Values estimated by a neural network

Q: What does ML-r²SCAN give for MgZrNi2Sb2 [I-42d]?
A: The volumetric mass density is 7.03 g/cm³.

Q: What does ML-r²SCAN give for Cs2HPO3 [Pnma]?
A: The volumetric mass density is 4.00 g/cm³.

Task: estimate the ML-r²SCAN result for Re2RuO6 [P-31m].
Answer: volumetric mass density 10.5 g/cm³

Task: estimate the ML-r²SCAN result for NbWCr2 [Fm-3m].
Answer: volumetric mass density 11.2 g/cm³

Q: What does ML-r²SCAN give for the La-Rh-Ga compound La4RhGa3 [Pmm2]?
A: The volumetric mass density is 6.76 g/cm³.

Task: estimate the ML-r²SCAN+rVV10 result for Li5TlC12(BH4)2 [P-3m1].
Answer: volumetric mass density 2.92 g/cm³

Q: What does ML-r²SCAN give for the Co-Ni-Pd compound Co3Ni2Pd2 [P63]?
A: The volumetric mass density is 10.0 g/cm³.

Task: estimate the ML-r²SCAN result for the titanium aluminum germanide Ti5AlGe3 [P63/mcm].
Answer: volumetric mass density 5.71 g/cm³

Task: estimate the ML-r²SCAN result for In3SiSn [P63/mmc].
Answer: volumetric mass density 6.19 g/cm³

Q: What does ML-r²SCAN give for Zn3InCu7Pd5 [I4mm]?
A: The volumetric mass density is 10.0 g/cm³.

Q: What does ML-r²SCAN give for NiRh2B2 [C2/c]?
A: The volumetric mass density is 9.1 g/cm³.

Q: What does ML-r²SCAN give for CaPtZn2Ga2 [P-3m1]?
A: The volumetric mass density is 7.70 g/cm³.